Surrogate-model predictions

Task: estimate the surrogate HSE06 hybrid DFT result for a complex of a substitutional zirconium impurity at the gallium site and a substitutional tungsten impurity at the gallium site in ZB GaAs.
Answer: E_b (W_Ga (q = +1) + Zr_Ga (q = +1) ⇌ (W_Ga–Zr_Ga) (q = +2), energy released on pairing) -0.08 eV

Q: What does surrogate HSE06 hybrid DFT give for a complex of hydrogen at an interstitial site and a substitutional manganese impurity at the aluminum site in corundum (Al2O3)?
A: The E_b (Mn_Al (q = +1) + H_i (q = +1) ⇌ (Mn_Al–H_i) (q = +2), energy released on pairing) is -0.23 eV.

Task: estimate the ML-HSE06 hybrid DFT result for a complex of lithium at an interstitial site and a substitutional silicon impurity at the indium site in indium gallium zinc oxide (InGaZnO4) [P2/m, No. 10] (long-range-ordered alloy).
Answer: E_b (Fermi energy at the valence band edge, energy released on pairing) -0.04 eV

Task: estimate the surrogate HSE06 hybrid DFT result for a complex of hydrogen at an interstitial site and a substitutional nitrogen impurity at the oxygen site in cassiterite (SnO2).
Answer: E_b (N_O (q = +5) + H_i (q = +1) ⇌ (N_O–H_i) (q = +6), energy released on pairing) -1.22 eV

Task: estimate the ML-estimated HSE06 hybrid DFT result for a complex of a substitutional titanium impurity at the silicon site and a substitutional chromium impurity at the carbon site in 4H-SiC.
Answer: E_b (Fermi energy at the valence band edge, energy released on pairing) 0.75 eV

Task: estimate the ML-estimated HSE06 hybrid DFT result for Ge on Si's site next to Sn on Si's site in beta-Si3N4 [P63/m].
Answer: E_b (Ge_Si (q = 0) + Sn_Si (q = -2) ⇌ (Ge_Si–Sn_Si) (q = -2), energy released on pairing) 0.07 eV

Task: estimate the estimated HSE06 hybrid DFT result for a complex of a substitutional cadmium impurity at the tungsten site and a substitutional aluminum impurity at the tungsten site in 2H-WS2.
Answer: E_b (neutral defects, energy released on pairing) 0.67 eV

Q: What does ML-estimated HSE06 hybrid DFT give for a complex of a substitutional selenium impurity at the oxygen site and a substitutional scandium impurity at the indium site in bixbyite In2O3 [Ia-3, No. 206]?
A: The E_b (Sc_In (q = 0) + Se_O (q = +6) ⇌ (Sc_In–Se_O) (q = +6), energy released on pairing) is 0.47 eV.